Surrogate-model predictions

ML-estimated r2SCAN+rVV10 predicts that Fm-3m Au(100) on Cmc21 K2S3(010) (remark: this method failed a lab check: work of separation) has a work of separation of 0.76 J/m².
ML-estimated r2SCAN+rVV10 predicts that a film of VTc(111) on WN(10-10) has a work of separation of 3.35 J/m².